According to ML-r2SCAN+rVV10, YZn(110) [Pm-3m] covered by ZnS(110) [F-43m] (remark: this method failed a lab check) has a W<sub>sep</sub> of 2.0 J/m2.
At the ML-r2SCAN+rVV10 level, amorphous Hf61Y39 oxide (remark: a learned potential made the glass) shows a density of 7.9 g cm⁻³.